Estimates, from a fitted model

- OsAg$_{3}$: ML-estimated lattice thermal conductivity ~ 3.56 W m⁻¹ K⁻¹
Cu2Ga0.16Ge0.84S3 | ML-estimated lattice thermal conductivity | 3.78 W/(m K)
// CaPIn (Pnma): ML-estimated phonon thermal conductivity is 4.88 W m⁻¹ K⁻¹